A fitted model's guesses (not simulated directly)

ML-r2SCAN+rVV10 run on V4S7 (space group Amm2, orthorhombic) (remark: without LO-TO splitting) finished: ω_max(Γ) = 438 cm-1
ML-r2SCAN+rVV10 run on single-layer indium monoselenide on an indium(001) electrode finished: unrelaxed work of separation W_sep = 0.32 J/m2
ML-r2SCAN+rVV10 run on Al3Sc(111) on VN(001) (rock salt structure) (remark: this method failed a lab check) finished: work of interfacial separation per unit area = 1.66 J/m2
ML-r2SCAN+rVV10 run on platinum(111) coating on tantalum hemicarbide (0001) (remark: this method failed a lab check) finished: work of interfacial separation per unit area = 6.13 J/m2
ML-r²SCAN run on largely disordered V3Ba on amorphous HfO2 (remark: a learned potential made the glass; this method failed a lab check) finished: EWF = 3.34 eV
ML-r²SCAN run on Ba2PdN (space group Cmcm, orthorhombic) finished: plasma energy ħω_p = 2.18 eV
ML-r2SCAN+rVV10 run on Sb–Te–S glass (32 at.% Sb, 62 at.% Te and 6 at.% S) (remark: a learned potential made the glass) finished: formation energy E_f = 0.00 eV atom⁻¹
ML-HSE06+SOC run on magnesium sulfide/InAs1−xPx (x = 0.8125) heterojunction, pseudomorphic on InP(001) (remark: this method failed a lab check) finished: conduction band offset (InAs0.1875P0.8125 relative to MgS) = -1.01 eV
ML-r2SCAN and HSE06 run on IrTa(SbO4)3 (space group R-3m, rhombohedral) finished: low-frequency dielectric constant = 14.8
ML-r2SCAN and r2SCAN+rVV10 run on anti-PbCl2-type cesium selenide finished: low-frequency dielectric constant = 8.9
ML-r2SCAN+rVV10 with HSE06 band edges run on single-layer gallium selenide on an osmium(10-10) electrode (remark: this method failed a lab check) finished: n-type barrier height = 0.99 eV
ML-r2SCAN and r2SCAN+rVV10 run on HfSc2Sn2S7 (space group C2) finished: low-frequency dielectric constant = 39.9